# Machine-learning estimates for real and hypothetical materials (not first-principles results)

- IrSbS₃ (Pnma): ML-r²SCAN+D4 predicted band-gap energy 0.8 eV
- (211) CaPd₄Bi₂ surface (P4₂/mnm): ML-RPBE RPBE adsorption energy of H -0.2 eV
- alpha-tantalum, Si at infinite dilution: ML-r2SCAN E_sol relative to the pure solute element -0.7 eV
- CaMg₂N₂(0001) covered by LaOCl(001): ML-r²SCAN+rVV10 (remark: this method failed a lab check) work of separation 0.3 J/m^2
- I-42d CuGaS2(110) on I4/mmm Pt2Si(112): ML-r²SCAN+rVV10 (remark: this method failed a lab check) work of separation 1.4 J/m^2
- In₀.₃₇₅Al₀.₆₂₅As₀.₆₂₅P₀.₃₇₅–In₀.₆₈₇₅Ga₀.₃₁₂₅P heterointerface (substrate: GaAs(001)): ML-HSE06+SOC (remark: this method failed a lab check) conduction band offset ΔE_c (positive if lower in In₀.₃₇₅Al₀.₆₂₅As₀.₆₂₅P₀.₃₇₅) -0.2 eV
- BaNi2S3 (P41212): ML-r2SCAN hole effective mass 2.1 mₑ
- Si₂₄OSe₄₇ (P1), Si-site vacancy (VSi): ML-r²SCAN with HSE06 band edges (remark: further charges may be stable) (-/0) defect level above the top of the valence band 1.3 eV
- amorphous (Al₂O₃)₀.₅₁₇(SiO₂)₀.₃₃₃(Sc₂O₃)₀.₁₅: ML-r2SCAN (remark: a learned potential made the glass) predicted bandgap energy with band tails included 4.3 eV
- Cc Ga2Se3(010) on Pnma Sb2Se3(100): ML-r²SCAN+rVV10 with HSE06 band edges valence band offset ΔE_v (positive if lower in Sb₂Se₃) 0.2 eV
- Cmcm SnSe(010) on Pnnm RuP2(101): ML-r²SCAN+rVV10 with HSE06 band edges valence band offset ΔE_v (positive if lower in RuP₂) 0.1 eV
- amorphous In₁₀Ge₂₉S₆₁: ML-r²SCAN with HSE06's shift (remark: a learned potential made the glass; this method failed a lab check) predicted optical band gap E_g from the Tauc plot 2.0 eV
- cesium metaphosphate (Pbcm): ML-r²SCAN+U G 11 GPa
- Ti₀.₈Ta₀.₂O₂.₁/InGaAs₂ gate stack: ML-r²SCAN with hybrid band edges (remark: a learned potential made the glass; this method failed a lab check) conduction band offset (barrier for electrons) 1.5 eV
- Y₁₅Ir₅Pd₆Pt₄ (F4̄3m): ML-r2SCAN unscreened plasma frequency 2.7 eV
- Y₂CO (C2/c): ML-r2SCAN bulk elastic modulus 140 GPa
- Li₂Al₂W₃TeO₁₆ (Cmm2): ML-r²SCANh (remark: without LO-TO splitting) ω_max(Γ) 951 cm^-1
- (101̄3) MnTiN₂ surface (P3̄m1): ML-r²SCAN+rVV10 E_vac − E_F 3.6 eV
- Ca₄Zr₃TiO₁₂ (P1̄): ML-r2SCAN clamped-ion permittivity ε_∞ computed with the r2SCAN functional 4.6
- In₀.₇₅Ga₀.₂₅P–In₀.₄₃₇₅Al₀.₅₆₂₅Sb heterointerface (substrate: InP(001)): ML-HSE06+SOC (remark: this method failed a lab check) conduction band offset ΔE_c (positive if lower in In₀.₇₅Ga₀.₂₅P) 0.5 eV
- Pt₃Te₄/InP(001) contact: ML-r²SCAN with HSE06 band edges (remark: this method failed a lab check) Φ_Bn 0.6 eV
- GaSb–InAs₀.₂₅P₀.₇₅ heterointerface (substrate: In₀.₈₇₅Al₀.₁₂₅As(001)): ML-HSE06+SOC (remark: this method failed a lab check) conduction band offset ΔE_c (positive if lower in GaSb) -0.6 eV
- amorphous Ge₃₄Te₂₂Se₄₄: ML-r²SCAN+rVV10 (remark: a learned potential made the glass) gravimetric density 4.6 g/cm³
- (112) Rb₂TeCl₂F₄ surface (I4/mmm), from the bulk band edges: ML-r²SCAN+U+rVV10 ionization energy 6.0 eV
- Sr₉Po₃PN₃ (P1): ML-HSE06 high-frequency relative permittivity 6.5
- Ba₂TiGeIrO₉ (P1̄): ML-r2SCAN bulk elastic modulus 102 GPa
- amorphous Ge42Al9Sn7S42: ML-r²SCAN+rVV10 (remark: a learned potential made the glass) per-atom formation energy -0.3 eV per atom
- P-3m1 Zr5Te6(11-20) on P42/mnm RuIn3(101): ML-r²SCAN+rVV10 (remark: this method failed a lab check) work of separation 1.8 J/m^2
- Ta(110) bonded to Y₂SiO₅(1̄11) (X2 oxyorthosilicate type): ML-r²SCAN+rVV10 with HSE06 band edges Φ_Bn 2.3 eV
- amorphous Si₀.₇Ta₀.₃O₁.₈₁₄N₀.₂₂₄: an ML model of a learned potential specific mass 3.8 g/cm³
- sodium antimony disulfide (Pnma): ML-r²SCAN+rVV10 direction-averaged phonon thermal conductivity of the isotopically pure crystal at 300 K from the Boltzmann transport equation with r2SCAN 1.4 W m-1 K-1
- Si₄H₉FeAs₂O₂S (C2/m): ML-HSE06 predicted band-gap energy 2.7 eV